Al3Ag2CuEr3 [P-62m] / ML-r2SCAN, from the Fermi surface / mean plasma frequency: 3.81 eV